Neural-network predictions.

Q: What does ML-r2SCAN give for the orthorhombic CuScSnSeS₂(011) surface (space group Cmcm)?
A: The ionization potential is 5.02 eV.

Q: What does ML-r2SCAN give for the (101) surface of Cs2BaNb2O7 (space group C2/m)?
A: The ionization potential is 4.28 eV.

Task: estimate the ML-r2SCAN+U+rVV10 result for the (010) surface of CuFeNbO4 (space group Cmcm).
Answer: ionization potential 5.47 eV

Task: estimate the ML-r2SCAN result for the (001) surface of SrCaGeO3 (space group P2/m).
Answer: ionization potential 4.42 eV